# Estimates from a network trained on simulations for materials that may not exist

- Cr2La4O (space group I4/mmm, no. 139): ML-r2SCAN mean sound speed 2.31 km s⁻¹
- BaS2O8 (space group C2/m, no. 12): ML-r2SCAN mean sound speed 2.04 km s⁻¹
- Au6MnHf (space group P4/mmm, no. 123): ML-r2SCAN mean sound speed 1.58 km s⁻¹
- BaC2O5 (space group P-1): ML-r2SCAN mean sound speed 2.38 km s⁻¹
- MoCrAs3 (space group C2/m): ML-r2SCAN mean sound speed 3.48 km s⁻¹
- Pd12Ga3ZnAl2Ta6 (space group Pm, no. 6): ML-r2SCAN mean sound speed 2.58 km s⁻¹
- LaSr3Ba10 (space group I4122, no. 98): ML-r2SCAN mean sound speed 1.48 km s⁻¹
- Cd6SiF12 (space group R-3, no. 148): ML-r2SCAN mean sound speed 1.89 km s⁻¹
- Y4Ni3P (space group Pmm2): ML-r2SCAN mean sound speed 2.62 km s⁻¹
- Sn2Bi7Sr3 (space group R-3m, no. 166): ML-r2SCAN mean sound speed 1.27 km s⁻¹
- AuAg6S4 (space group Cm, no. 8): ML-r2SCAN mean sound speed 1.39 km s⁻¹
- GaCuSeS (space group I212121, no. 24): ML-r2SCAN mean sound speed 2.97 km s⁻¹
- WYO4Br (space group P-1, no. 2): ML-r2SCAN mean sound speed 2.31 km s⁻¹
- Ti3P2Se (space group P-3m1, no. 164): ML-r2SCAN mean sound speed 4.47 km s⁻¹
- Mo4GaSiC2 (space group P-6m2): ML-r2SCAN mean sound speed 4.07 km s⁻¹
- Rh2GeAs (space group Pmc21, no. 26): ML-r2SCAN mean sound speed 3.33 km s⁻¹
- Cr5NiF (space group P1, no. 1): ML-r2SCAN+rVV10 mean sound speed 3.56 km s⁻¹
- Y3HfCo4 (space group P4/mmm): ML-r2SCAN mean sound speed 3.03 km s⁻¹
- Hf4InN3 (space group P63/mmc, no. 194): ML-r2SCAN mean sound speed 3.50 km s⁻¹
- Sn2GaV2 (space group Cmce, no. 64): ML-r2SCAN mean sound speed 3.35 km s⁻¹
- Mg3SbAs (space group P3m1, no. 156): ML-r2SCAN+rVV10 mean sound speed 2.85 km s⁻¹
- BeMn (space group Cmcm, no. 63): ML-r2SCAN mean sound speed 4.98 km s⁻¹
- Cu3Pd4V (space group Im-3m, no. 229): ML-r2SCAN mean sound speed 2.73 km s⁻¹
- Cs2Sb4O11 (space group C2/m, no. 12): ML-r2SCAN mean sound speed 3.17 km s⁻¹
- ordered Ba3Hf0.5Zr1.5UO10 (space group R-3, no. 148): ML-r2SCAN mean sound speed 3.56 km s⁻¹
- Ga2ZnCd2Ca (space group P-3m1, no. 164): ML-r2SCAN mean sound speed 1.88 km s⁻¹
- La2PCl2 (space group P-3m1, no. 164): ML-r2SCAN+rVV10 mean sound speed 2.29 km s⁻¹
- RaN3Cl (space group P21/m, no. 11): ML-r2SCAN mean sound speed 2.14 km s⁻¹
- CuGa2Al (space group P21/m): ML-r2SCAN mean sound speed 2.56 km s⁻¹
- Ru3Ir6Ag18Co5 (space group P-3m1, no. 164): ML-r2SCAN mean sound speed 2.27 km s⁻¹
- AlAu2Be5 (space group I4/mmm, no. 139): ML-r2SCAN mean sound speed 3.11 km s⁻¹
- W2V2C3 (space group C2/m, no. 12): ML-r2SCAN mean sound speed 4.26 km s⁻¹